amorphous ScYO3 on monolayer WS2 by ML-r2SCAN with hybrid band edges (remark: a learned potential made the glass; this method failed a lab check) => CBO (ScYO3 minus WS2) 2.97 eV
NdSb (100) (Fm-3m) contact on KLaO2 (10-14) (R-3m) by ML-r2SCAN+rVV10 with HSE06 band edges (remark: this method failed a lab check; 4f levels left out) => Schottky barrier Φ_n 2.02 eV
Ti (0001)/B-terminated rhenium diboride-structured ReB2 (0001) interface by ML-r2SCAN+rVV10 (remark: this method failed a lab check) => interfacial work of separation 5.70 J/m2
LaAl2Si2 [P-3m1], (01-12) surface plane by ML-r2SCAN+rVV10 => work function φ 4.03 eV
BaHgSn [P63mc], barium vacancy (Va_{Ba}) diffusion, path: the easiest by ML-r2SCAN on a learned potential's paths => barrier height for migration 1.43 eV
CuGaTe2 (110) (I-42d) with a SiO2 (100) (I-42d) overlayer by ML-r2SCAN+rVV10 with HSE06 band edges => hole barrier from SiO2 into CuGaTe2 -4.24 eV
BaMn(AsO4)2 [C2/m], calculated at 300 K by ML-r2SCAN+U => monoisotopic lattice thermal conductivity 2.34 W/mK
TaSn3 on top of a-ZrO2 by ML-r2SCAN (remark: a learned potential made the glass; this method failed a lab check) => effective metal work function 4.29 eV
LaFeSi [Pnma], (210) surface plane by ML-r2SCAN => work function φ 3.13 eV
Na4V4Cu3BiO16 [P2] by ML-GW (G₀W₀@r2SCAN) => estimated energy band gap 1.72 eV
MoSiP2S [P3m1] by ML-r2SCAN => effective mass of holes 0.81 m_e
LaMnInSe3 [Pnma] by ML-r2SCAN+rVV10 => K_0 37.9 GPa
RbZnSb [P63/mmc], (11-24) surface by ML-r2SCAN => ionization energy 3.69 eV
LaPd2 [I4/mmm] by ML-r2SCAN => heat of formation -0.78 eV/atom
SnF3 (100) (Fm-3m)/ErNiSb (100) (F-43m) by ML-r2SCAN+rVV10 (remark: this method failed a lab check) => interfacial work of separation 1.12 J/m2
Ba2Sr4Mg7Zn24O37 [P1] by ML-r2SCAN => K_0 115 GPa
K2Nd2Ti3O10 [P3m1] by ML-r2SCAN+U+rVV10 => shear modulus μ 61 GPa
Sr2Ga2Ge [C2/m] by ML-r2SCAN => estimated energy band gap 0.00 eV
CdS (110) (F-43m) with a Ca2SiO4 (100) (Pnma) overlayer by ML-r2SCAN+rVV10 with HSE06 band edges => hole barrier from Ca2SiO4 into CdS -1.07 eV
Cu3Ge (001) (Pmmn) contact on TiP2S6 (110) (Fdd2) by ML-r2SCAN+rVV10 with HSE06 band edges (remark: this method failed a lab check) => Schottky barrier Φ_n 0.49 eV
amorphous Si66Cu25Ca9 oxide by ML-r2SCAN (remark: a learned potential made the glass) => DC dielectric constant 5.93
TaRuSb (110) (F-43m)/Ga2Te5 (101) (I4/m) by ML-r2SCAN+rVV10 (remark: this method failed a lab check) => interfacial work of separation 1.77 J/m2
Nb2CS2/1L-MoSe2 junction by ML-r2SCAN+rVV10 with HSE06 band edges (remark: this method failed a lab check) => Schottky barrier Φ_n 1.64 eV
TlInBrCl [R3m], (0001) surface, from the bulk band edges by ML-HSE06 => ionization energy 4.99 eV
copper containing dissolved magnesium at 650 kelvin by ML-r2SCAN => free energy of grain boundary segregation -0.46 eV
Cs3MgIn2B3O10 [I4/mcm] by ML-r2SCAN => effective mass of electrons 0.51 m_e
β-Al0.25In0.25Ga1.5O3–β-AlGaO3 heterointerface, coherently strained to (010)-oriented β-Al1.25Ga0.75O3 by an ML model of a dielectric-dependent hybrid + SOC (remark: this method failed a lab check) => hole barrier from β-Al0.25In0.25Ga1.5O3 into β-AlGaO3 0.09 eV
HfMgSc3FeO9 [P21] by ML-HSE06 => ε_∞ 4.15
WMoSe2S2 [P-6m2] by ML-r2SCAN => ε_∞ (r2SCAN) 11.9
NbSnCu2Ni4 [P4/mbm] by ML-r2SCAN => shear modulus μ 63 GPa
AlN [P4/nmm], (001) surface, from the bulk band edges by ML-HSE06 => ionization energy 5.50 eV
Cu2HgGeS4 (001) (I-42m) with a CdSe (110) (F-43m) overlayer by ML-r2SCAN+rVV10 with HSE06 band edges => hole barrier from CdSe into Cu2HgGeS4 -0.69 eV